According to ML-HSE06, a calcium-on-gallium substitution (Ca_Ga) in InGaO₃ (space group P6₃/mmc, no. 194) (remark: further charges may be stable) has a transition level above valence band (0/-1) of 0.79 eV.
At the ML-r²SCAN with HSE06 band edges level, a potassium monovacancy (V_K) in KRb₃As₄Se₈ (space group Cc, no. 9) (remark: further charges may be stable) shows a transition level above valence band (0/-1) of 0.58 eV.
According to ML-HSE06, a nitrogen-on-oxygen substitution (N_O) in Ga₄SiO₈ (space group C2/m, no. 12) (remark: further charges may be stable) has a transition level above valence band (0/-1) of 1.75 eV.
At the ML-HSE06 level, an iron-on-titanium substitution (Fe_Ti) in TiO₂ (space group P2₁/c, no. 14) (remark: further charges may be stable) shows a transition level above valence band (0/-1) of 0.80 eV.
At the ML-DD-RSH-CAM level, phosphorus on the germanium site (P_Ge) in InGeSiP (space group Pmc2₁, no. 26) (remark: further charges may be stable) shows a transition level above valence band (0/-1) of 1.37 eV.
At the ML-DD-RSH-CAM level, a lithium-on-barium substitution (Li_Ba) in Ba₂SiO₄ (space group Pnma, no. 62) (remark: further charges may be stable) shows a transition level above valence band (0/-1) of 2.09 eV.
According to ML-r²SCAN+rVV10 with HSE06 band edges, an oxygen-on-arsenic substitution (O_As) in MgBeSn₂As₄ (space group I4̄, no. 82) (remark: further charges may be stable) has a transition level above valence band (0/-1) of 0.46 eV.
At the ML-r²SCAN with HSE06 band edges level, Cu on As's site in Cu6As4O9 (space group P1) (remark: further charges may be stable) shows a transition level above valence band (0/-1) of 0.59 eV.